Approximate values from a learned model for real and hypothetical materials (not first-principles results)

With an ML model of a dielectric-dependent hybrid + spin-orbit coupling, we obtain for PbHf0.75Sn0.25O3/PbSnO3 on SrTiO3(001) (remark: this method failed a lab check) a conduction-band offset (PbSnO₃ minus PbHf₀.₇₅Sn₀.₂₅O₃) of -0.2 eV.
With ML-r²SCAN, we obtain for GaSiAsSe (space group #164) an enthalpy of formation of -0.4 eV per atom.
Calculations on P-4m2 InGaSb2(112) [zincblende (110)] on P31c Si3N4(10-10) with ML-r2SCAN+rVV10 with HSE06 band edges yield a valence-band offset (InGaSb₂ minus Si₃N₄) of 2.0 eV.
Calculations on the (100) surface of BaHfWO6 (space group Pna21) (from the bulk band edges) with ML-r²SCAN yield an ionization potential (IP) of 6.8 eV.
With ML-r²SCAN, we obtain for Sc₅Ru₂ (space group #15) a room-temperature resistivity of 172 μΩ·cm.
Calculations on monolayer GaS on Zn(10-10) with ML-r2SCAN+rVV10 yield an unrelaxed work of adhesion of 0.3 J/m2.
Calculations on the potassium tantalate–CaGe₀.₅Zr₀.₅O₃ heterointerface, pseudomorphic on BaTiO₃(001) with an ML model of a dielectric-dependent hybrid + spin-orbit coupling (remark: this method failed a lab check) yield a conduction-band offset (CaZr₀.₅Ge₀.₅O₃ minus KTaO₃) of 2.3 eV.
Calculations on the silicon–a-B₂Ca₂O₅ interface with ML-r2SCAN with hybrid band edges (remark: a learned potential made the glass; this method failed a lab check) yield a conduction-band offset ΔEc (B₂Ca₂O₅ minus Si) of 2.2 eV.
Calculations on the (120) surface of Cu2CdGeSe4 (space group I-4) with ML-r²SCAN yield a surface energy per unit area of 0.4 J/m2.
With ML-r²SCAN, we obtain for Y₂AgZn₄Al₃ (space group #115) an enthalpy of formation of -0.4 eV per atom.
Calculations on a hexagonal indium nitride (112̄0)/trigonal Cs₂PtC₂(101̄0) heterostructure with ML-r2SCAN+rVV10 with HSE06 band edges yield a valence-band offset (InN minus Cs₂PtC₂) of -1.2 eV.
Calculations on the (100) surface of Ni7In2 (space group Cmmm) with ML-r²SCAN yield a work function of 4.4 eV.
Calculations on a Zn monovacancy in Zn₂SiTe₄ (space group #82) with ML-r2SCAN+rVV10 with HSE06 band edges (remark: further charges may be stable) yield a (0/−1) level relative to the valence band maximum of 0.2 eV.
Calculations on Sc7CoSi3C (space group Imm2) with ML-PBEsol yield a room-temperature resistivity of 143 μΩ·cm.
With an ML model of a learned potential, we obtain for amorphous Sb12Ge27Te61 a volumetric mass density of 5.7 g/cm3.
With ML-r2SCAN+rVV10 with HSE06 band edges, we obtain for a S interstitial in Li₂HfSe₂S (space group #71) (Δμ at the growth limit of lowest defect ΔHf) (remark: further charges may be stable) a defect formation energy at mid-gap of 1.4 eV.
With ML-PBEsol, we obtain for the (101̄2) facet of NaCd₂ (space group #191) a work function of 3.2 eV.
With ML-r2SCAN on a learned potential's paths, we obtain for Ba diffusion via vacancies in Ba₇SrS₈O₃₂ (space group #88) (ion charge: 2, path: the easiest) a migration barrier of 1.8 eV.
With ML-r²SCAN, we obtain for La2Hf2O7 (space group Fd-3m) (temperature: 300) an isotropic average of the lattice thermal conductivity tensor at room temperature without isotopic disorder (phonon Boltzmann equation, r2SCAN meta-GGA) of 2.8 W/(m·K).
With ML-r²SCAN, we obtain for Zn₃BeO₄ (space group #121) a mean linear CTE at room temperature of 5 10⁻⁶/K.
Calculations on the 4H-SiC–a-Be₀.₈Ge₀.₂O₁.₂ interface with ML-r2SCAN with hybrid band edges (remark: a learned potential made the glass; this method failed a lab check) yield a conduction-band offset ΔEc (Be₀.₈Ge₀.₂O₁.₂ minus 4H-SiC) of 1.1 eV.
Calculations on MnSnTe₂ (space group #166) with ML-r2SCAN+rVV10 yield a shear modulus of elasticity of 28 GPa.
Calculations on the (001) surface of CsK2LiSi4 (space group Pnma) with ML-r²SCAN yield an ionization potential (IP) of 2.3 eV.
Calculations on a neutral Mg monovacancy in PdMg₂Al₃ (space group #164) (under magnesium-rich conditions) with ML-r²SCAN yield a formation energy E_f of 0.4 eV.